Estimated by a model fitted to DFT

P on O's site next to Zr on Hf's site in monoclinic HfO2 was studied in estimated HSE06 (remark: shallow levels aren't counted), where its ε(+1/-1) measured down from the conduction band edge equals 3.23 eV.